Task: estimate the ML-r²SCAN0 result for TaMgLaCaO6 (space group Pnma) (remark: without LO-TO splitting).
Answer: highest Γ-point phonon frequency 831 cm^-1

Task: estimate the ML-r2SCAN result for K2CaC2O6 (space group R-3m) (remark: without LO-TO splitting).
Answer: highest Γ-point phonon frequency 1438 cm^-1

Q: What does ML-r²SCAN+rVV10 give for Ga2Sn2O5 (gallium tin oxide) (space group Pnma) (remark: without LO-TO splitting)?
A: The highest Γ-point phonon frequency is 737 cm^-1.

Task: estimate the ML-r²SCAN+U result for FrFeI3 (francium iron iodide) (space group C2/c) (remark: without LO-TO splitting).
Answer: highest Γ-point phonon frequency 176 cm^-1

Task: estimate the ML-r²SCAN+U result for Cr7VK14H35O7F3 (space group C2/c) (remark: without LO-TO splitting).
Answer: highest Γ-point phonon frequency 2420 cm^-1

Task: estimate the ML-r2SCAN result for Pt9Al2Sb (space group P4/mmm) (remark: without LO-TO splitting).
Answer: highest Γ-point phonon frequency 264 cm^-1

Task: estimate the ML-r2SCAN result for intermetallic Hf2Bi (space group I4/mmm) (remark: without LO-TO splitting).
Answer: highest Γ-point phonon frequency 165 cm^-1

Task: estimate the ML-r2SCAN result for InCaLiB7N7 (space group I4_1/a) (remark: without LO-TO splitting).
Answer: highest Γ-point phonon frequency 1528 cm^-1